# Estimates from a network trained on simulations for materials that may not exist

ML-r2SCAN gives the a-SiO$_{2}$/a-HfO$_{2}$ interface with Li–Mo oxide interlayer (cation ratio 75:25) (remark: a learned potential made the glass; this method failed a lab check; the HfO2 is largely crystalline) a Vth change of -0.866 V.
ML-r2SCAN+rVV10 predicts that FrCs$_{2}$K$_{6}$Rb$_{9}$Cl$_{18}$ (P$\bar{1}$, no. 2) has a hole effective mass of 7.3 m_0.
ML-r2SCAN+U predicts that BaCr$_{2}$O$_{7}$(001) surface (P2$_{1}$, no. 4) has a valence band maximum below the vacuum level of 8.25 eV.
ML-r2SCAN with HSE06's shift gives amorphous Ti56Lu44 oxide (remark: a learned potential made the glass; this method failed a lab check) a predicted E$_{Tauc}$ of 4.26 eV.
ML-r2SCAN predicts that NiTa$_{3}$Se$_{6}$(20$\bar{2}$1) surface (P6$_{3}$22, no. 182) has a surface energy γ of 0.84 J/m^2.
ML-r2SCAN gives LaPt$_{6}$S$_{8}$(10$\bar{1}$1) surface (R$\bar{3}$, no. 148) a surface energy γ of 0.75 J/m^2.
ML-r2SCAN predicts that Hf$_{0.78}$Ta$_{0.14}$Al$_{0.08}$O$_{2.03}$ glass (remark: a learned potential made the glass) has a low-frequency dielectric constant of 18.5.
ML-r2SCAN predicts that SrZn2(PN4)2·H2N (P212121) has a hole effective mass of 7.0 m_0.
ML-r2SCAN gives the Y$_{3}$Ta/a-SiO$_{2}$ interface (remark: a learned potential made the glass; this method failed a lab check) an effective work function (EWF) of 3.20 eV.
ML-r2SCAN+rVV10 gives Sc$_{3}$Sb$_{2}$S(10$\bar{1}$1) surface (P$\bar{3}$m1, no. 164) a surface energy γ of 0.94 J/m^2.
ML-PBEsol predicts that HfGe$_{2}$TeS (F$\bar{4}$3m, no. 216) has a shear modulus G of 30.2 GPa.
ML-r2SCAN predicts that Be$_{2}$Ga$_{4}$Si$_{7}$As$_{10}$ (P4/n, no. 85) has a r2SCAN electronic dielectric constant of 11.4.